# Approximate values from a learned model for real and hypothetical materials (not simulated directly)

Q: What does ML-HSE06 give for amorphous Si55Ta28Ac17 oxide (remark: a learned potential made the glass)?
A: The estimated gap with tail states is 5.2 eV.